Machine-learning estimates, not calculations

surrogate r2SCAN+rVV10 predicts that ThP(100) deposited on NbC(100) has a separation work of 1.4 J m-2.
surrogate r2SCAN+rVV10 predicts that Sr2Nb2O7(010) deposited on Gd3BiO3(100) has a separation work of 1.1 J m-2.
surrogate r2SCAN+rVV10 predicts that F-43m ZnSe(110) on R-3m CdCl2(0001) has a separation work of 0.14 J m-2.
surrogate r2SCAN+rVV10 predicts that Fm-3m Pd(110) on R-3m KHoS2(10-14) (remark: this method failed a lab check: work of separation) has a separation work of 1.89 J m-2.
surrogate r2SCAN+rVV10 gives P4/nmm BaHCl(001) on Cmcm CaSO4(010) a separation work of 0.24 J m-2.
surrogate r2SCAN+rVV10 predicts that Ti3O(10-10) deposited on Mn2Au(001) has a separation work of 3.22 J m-2.
surrogate r2SCAN+rVV10 gives PbSe(110) deposited on BaBiO3(10-1) a separation work of 0.76 J m-2.
surrogate r2SCAN+rVV10 gives F-43m BAs(110) on P-3m1 BaMg2Bi2(0001) a separation work of 0.65 J m-2.
surrogate r2SCAN+rVV10 predicts that ScRh3(111) deposited on NiSi2(111) has a separation work of 3.99 J m-2.
surrogate r2SCAN+rVV10 gives Fm-3m Ni(100) on Immm Rb2PtS2(011) (remark: this method failed a lab check: work of separation) a separation work of 1.21 J m-2.
surrogate r2SCAN+rVV10 gives I4/mmm VNi3(101) on P63/mmc Mg(10-10) a separation work of 3.28 J m-2.
surrogate r2SCAN+rVV10 predicts that TiGa3(101) deposited on t-HfO2(100) (remark: this method failed a lab check: work of separation) has a separation work of 1.39 J m-2.
surrogate r2SCAN+rVV10 predicts that HgIn(11-20) deposited on TiO2(100) (P42/mnm) (remark: this method failed a lab check: work of separation) has a separation work of 0.65 J m-2.
surrogate r2SCAN+rVV10 predicts that ThRh3(111) deposited on Zn(0001) has a separation work of 2.75 J m-2.
surrogate r2SCAN+rVV10 predicts that Cd(10-10) deposited on InN(11-20) (remark: this method failed a lab check: work of separation) has a separation work of 1.57 J m-2.
surrogate r2SCAN+rVV10 predicts that Bi(01-12) deposited on MgTiO3(01-12) (remark: this method failed a lab check: work of separation) has a separation work of 0.42 J m-2.
surrogate r2SCAN+rVV10 predicts that Hf3Ge2(110) deposited on Ag(110) has a separation work of 2.71 J m-2.
surrogate r2SCAN+rVV10 gives Ca(111) deposited on BAs(111)B (remark: this method failed a lab check: work of separation) a separation work of 2.15 J m-2.
surrogate r2SCAN+rVV10 gives TmAu(110) deposited on Nb5N6(0001) a separation work of 2.3 J m-2.
surrogate r2SCAN+rVV10 gives FeAl3Si2(110) deposited on CsO(011) (remark: this method failed a lab check: work of separation) a separation work of 0.46 J m-2.
surrogate r2SCAN+rVV10 predicts that YZn(110) deposited on ScAuSn(110) (remark: this method failed a lab check: work of separation) has a separation work of 2.53 J m-2.
surrogate r2SCAN+rVV10 predicts that ScPO4(110) deposited on CuCrO2(1-102) has a separation work of 0.98 J m-2.
surrogate r2SCAN+rVV10 gives Ca4P2O(001) deposited on Y2Ti2O7(100) a separation work of 1.02 J m-2.
surrogate r2SCAN+rVV10 gives Pnma Nb2C(100) on Cmmm BiTi8O7(010) a separation work of 2.94 J m-2.
surrogate r2SCAN+rVV10 predicts that C2 Ni5Ge3(100) on Cmcm VB(010) has a separation work of 4.7 J m-2.
surrogate r2SCAN+rVV10 gives ZrTe(10-10) deposited on trigonal Si3N4(10-10) (remark: this method failed a lab check: work of separation) a separation work of 0.75 J m-2.
surrogate r2SCAN+rVV10 predicts that AgInSe2(110) deposited on BaF2(110) has a separation work of 0.58 J m-2.
surrogate r2SCAN+rVV10 gives InTe(110) deposited on cubic ZrO2(110) (remark: this method failed a lab check: work of separation) a separation work of 0.89 J m-2.
surrogate r2SCAN+rVV10 predicts that Mo3Ge(110) deposited on Th(100) has a separation work of 3.62 J m-2.
surrogate r2SCAN+rVV10 gives RbTmS2(10-14) deposited on CuCrO2(1-102) a separation work of 0.83 J m-2.
surrogate r2SCAN+rVV10 predicts that Sn(101) deposited on YB12(110) has a separation work of 1.91 J m-2.
surrogate r2SCAN+rVV10 gives Nb(110) on MoB(110) (α-MoB structure) (remark: this method has passed no lab check, and failed one on pairs that react) an ideal work of separation (W_sep) of 4.36 J m-2.